Surrogate-model predictions

Fm-3m Al(111) on Fd-3m LiZn(111); surrogate r2SCAN+rVV10; W_sep: 1.32 J m-2